| Formula | Symmetry | Case | Method | Result |
|---|---|---|---|---|
| BaTa2Nb5O9 | P4/mmm | - | ML-r2SCAN | ΔE_f -2.55 eV atom⁻¹ |
| LiGd2VO6 | #2 | - | ML-HSE06 | estimated E_g 4.36 eV |
| Ti4Ge2Ru3O18 | #11 | - | ML-r2SCAN | incompressibility 222 GPa |
| Tl4Ge7Te3 | #164 | - | ML-HSE06 | estimated E_g 0.12 eV |
| La2Ir7 | #166 | - | ML-r2SCAN | ΔE_f -0.52 eV atom⁻¹ |
| Co2ZnP(111) surface | #225 | - | an ML model of the study of adsorption in HSE06+D4 (starting from r2SCAN's structures) | HSE06-D4 adsorption energy of OH -0.42 eV |
| amorphous Al61Sr23Si16 oxide | - | - | an ML model of a learned potential | specific mass 3.18 g/cm3 |
| Ti4Os5Si | #123 | V_Os× defect, Os-rich | ML-r2SCAN | formation energy E_f 1.68 eV |
| Gd2Cr2C3 | #12 | - | ML-r2SCAN | incompressibility 144 GPa |
| Cs2LiAlF6(11-20) surface | #166 | from the bulk band edges | ML-HSE06 | IP 9.35 eV |
| GaAs3O6 | #36 | - | ML-r2SCAN+U | effective mass of holes 3.4 m0 |
| Yb2Au3In5(100) surface | #36 | - | an ML model of the study of adsorption in HSE06 (starting from r2SCAN's structures) | E_ad of S using HSE06 -1.80 eV |